| compound | functional | remark | Φ<sub>Bp</sub> [eV] |
|---|---|---|---|
| orthorhombic ZrGe<sub>2</sub>(010)/orthorhombic Ag<sub>2</sub>SO<sub>4</sub>(011) | ML-r²SCAN+rVV10 with HSE06 band edges | this method failed a lab check | 2.56 |